Output of a DFT surrogate for materials that may not exist (not simulated directly)

ML-DFT-r2SCAN gives NbKAsS4 (C2) a phonon free energy at 298 K of -14 meV/atom.
ML-DFT-r2SCAN gives Co2Pd2Gd (I4/mmm) a phonon free energy at 298 K of -38 meV/atom.
ML-DFT-r2SCAN predicts that CaSnTiSi6 (P-31c) has a phonon free energy at 298 K of 8 meV/atom.
ML-r2SCAN+rVV10 gives Sn2Cu3Ba3O8 (P4/mmm) a phonon free energy at 298 K of 3 meV/atom.
ML-DFT-r2SCAN gives InSr4SbO8 (Cmmm) a phonon free energy at 298 K of 15 meV/atom.
ML-r2SCAN+U predicts that Fe3YBa2O8 (P4/mmm) has a phonon free energy at 298 K of 24 meV/atom.
ML-DFT-r2SCAN predicts that HBF4 (Cmcm) has a phonon free energy at 298 K of 90 meV/atom.
ML-DFT-r2SCAN predicts that RbSbO3 (Fd-3m) has a phonon free energy at 298 K of 28 meV/atom.
ML-DFT-r2SCAN predicts that Ir2O2F3 (C2/c) has a phonon free energy at 298 K of 41 meV/atom.
ML-DFT-r2SCAN gives Rh2Tc3Mn3 (P-3) a phonon free energy at 298 K of -14 meV/atom.
ML-DFT-r2SCAN gives CuCaBaO3 (C2/m) a phonon free energy at 298 K of 13 meV/atom.
ML-DFT-r2SCAN gives CsGaSe2O8 (P-3) a phonon free energy at 298 K of 36 meV/atom.
ML-r2SCAN+U predicts that GeBe2As2O8 (P-1) has a phonon free energy at 298 K of 67 meV/atom.
ML-r2SCAN+rVV10 predicts that AgBa2P (P-1) has a phonon free energy at 298 K of -68 meV/atom.
ML-r2SCAN+rVV10 gives BiFrSe2 (Pmc2_1) a phonon free energy at 298 K of -80 meV/atom.
ML-r2SCAN+rVV10 gives CrCa2O6 (P-1) a phonon free energy at 298 K of 39 meV/atom.